Estimates, from a fitted model

Table. ML-estimated forbidden gap [eV].
Gd0.6Pr1.4O3 is 4.4
CsPb0.51Sn0.49I3 is 1.3
AsMgPdSTe2 is 0.8
Ba2ZnO2Ag2S2 is 2.3
EuPr3(BO3)4 is 3.3
ZnSi0.9Ge0.1As2 is 1.8
RbSr3Fe7S11 is 0.41
Ba6MnC2N7 is 1.5